Estimated by a model fitted to DFT

crystal, space group, case, functional, remark, result
monoclinic HfO2, -, interstitial Cu atom and Ta at a site normally held by Hf on neighbouring sites, ML-HSE06, shallow levels aren't counted, ε(+3/+2) − E_V 2.09 eV
θ-Al2O3, -, Nb on the Al sublattice directly beside N substituting for O, surrogate HSE06, shallow levels aren't counted, "+3/+2 level, VBM-referenced 0.19 eV"
β-Si3N4, P63/m, nearest-neighbour pair of an interstitial Fe atom and a single H interstitial, ML-estimated HSE06, shallow levels aren't counted, +2/+1 thermodynamic level (from VBM) 1.79 eV
β-Ga2O3, C2/m, one S atom in place of a host O atom with F at an interstitial site as its nearest neighbour, ML-HSE06, shallow levels aren't counted, (+4/+3) level measured from the valence band maximum 0.64 eV
zircon-type ZrSiO4, -, Ga_Si substitution paired with a Ti_Zr substitution, ML-estimated HSE06, shallow levels aren't counted, "-2/-3 level, VBM-referenced 6.42 eV"
4H-SiC, P63mc, one Ge atom in place of a host C atom with a single Si atom replacing C as its nearest neighbour, estimated HSE06, shallow levels aren't counted, "+1/0 level, VBM-referenced 0.83 eV"
wurtzite GaN, -, complex of C on the Ga site and Ca replacing a Ga atom, ML-predicted HSE06, shallow levels aren't counted, ε(+1/0) − E_V 0.83 eV
monoclinic ZrO2, -, complex of Li on the Zr site and Ti at a Zr site, ML-HSE06, shallow levels aren't counted, E(-1/-3) − E_VBM 1.74 eV
"Hf0.5Zr0.5O2 in hafnia's polar orthorhombic form, with Hf and Zr in alternate (001) planes", -, vacancy left by a missing O atom directly beside W on the Hf sublattice, ML-estimated HSE06, shallow levels aren't counted, thermodynamic +4/+3 level above the valence band 2.84 eV
cubic BN, -, interstitial chromium paired with a chromium atom at an interstitial site, ML-estimated HSE06, shallow levels aren't counted, ε(+1/0) above the valence band maximum 4.17 eV
wurtzite AlN, -, nearest-neighbour pair of one Na atom in place of a host Al atom and a single S atom replacing N, surrogate HSE06, shallow levels aren't counted, transition level for +2/+1 relative to the VBM 0.22 eV